Estimated by a model fitted to DFT

ScAl$_{3}$ (100) grown on FeAl$_{3}$Si$_{2}$ (001) was studied in ML-predicted r²SCAN+rVV10, where its work per unit area to separate the interface into two free surfaces equals 2.9 J m-2.
Mo$_{3}$Si (110) grown on AlGaN$_{2}$ (100) [wurtzite (11-20)] was studied in ML-predicted r²SCAN+rVV10 (remark: this method failed a lab check: work of separation), where its work per unit area to separate the interface into two free surfaces equals 3.3 J m-2.